These calculated values have been blurred a little, so none is exact.

Property: average segregation energy per defect; system: the Σ11(113) molybdenum grain boundary doped with interstitial carbon (site 1) and with the host atom removed from its largest-volume site; approximate DFT-r2SCAN value: -1.35 eV.
Approximate DFT-r2SCAN E_rel (lowest found at r = 4.57 Å, q = +2, zero at the nearest pair) for the Ga_Zn-F_O complex in B4 zinc oxide: about -0.5 eV.
Method: approximate DFT-r2SCAN; property: E(0/-) - E_VBM; structure: F on C's site next to N on C's site in 4H-SiC (P63mc); value: about 2.67 eV.
Next is Ga- or In-site Zn at the In0.5Ga0.5As-on-InP(001) interface (1.43×10¹⁴ cm⁻²), where approximate DFT-HSE06 puts the dopant energy at the interface relative to that in bulk In0.5Ga0.5As at 0.1 eV.
Turning to the InGaP (In fraction 0.875)/InAsP (P fraction 0.125) heterojunction grown on In0.6875Al0.3125As(001), the approximate HSE06 + SOC conduction band offset Ec(InAs0.875P0.125) − Ec(In0.875Ga0.125P) amounts to -0.62 eV.
We consider Ge on (001)-oriented Si0.25Ge0.75 with Se occupying Ge or Si lattice sites at the interface (0.79×10¹⁴ cm⁻²) (remark: the alloy is an ordered stand-in), for which the approximate DFT-r2SCAN E_seg (from bulk Ge) is about -0.1 eV.
Question: For the W impurity in Ir at T = 600 K, what is the grain boundary segregation free energy in approximate DFT-r2SCAN? Answer: about -0.1 eV.
Method: approximate r2SCAN+rVV10; property: work per unit area to separate the interface into two free surfaces; structure: Pm-3m PrMg(100) on P63/mmc MoSe2(0001) (remark: this method failed a lab check: work of separation); value: 1.25 J/m².
Turning to B on Si's site next to P on Si's site in alpha-quartz SiO2 (P3221) (remark: the host may rearrange around B_Si–P_Si(-2)), the approximate DFT-HSE06 E_CBM - E(0/2-) amounts to 1.23 eV.
